| crystal | space group | case | theory | remark | result |
|---|---|---|---|---|---|
| KRbF₂ | P6₃/mmc, #194 | (0001)-oriented surface | ML-r2SCAN+rVV10 | - | ionization energy 5.46 eV |
| V₃B₂/Ga₂AsSb(001) Schottky contact | - | - | ML-DFT-r2SCAN | - | interface energy 1.50 J/m² |
| amorphous AlLaO3 on InAlAs2 | - | - | ML-r2SCAN with hybrid band edges | a learned potential made the glass; this method failed a lab check | electron barrier 2.04 eV |
| TiSi on amorphous HfSiO4 | - | - | ML-DFT-r2SCAN | a learned potential made the glass | unrelaxed work of separation 1.49 J/m² |
| CsNa2YMg6Ga4Cl22 | R3 | (02-21) surface | ML-r2SCAN+rVV10 | - | surface energy 0.30 J/m2 |
| Co₅V₆H₃O₂₂ | C2, #5 | - | ML-r2SCAN+rVV10 | - | shear modulus 41.3 GPa |
| orthorhombic Pd₂B(010) contact on ReO3-type ScF₃(110) | - | - | ML-r2SCAN+rVV10 with HSE06 band edges | this method failed a lab check | electron barrier 2.26 eV |
| a-Ag–Te–Se (62 at.% Ag, 15 at.% Te and 23 at.% Se) | - | - | ML-r2SCAN with HSE06's shift | a learned potential made the glass; this method failed a lab check | predicted Tauc gap 1.07 eV |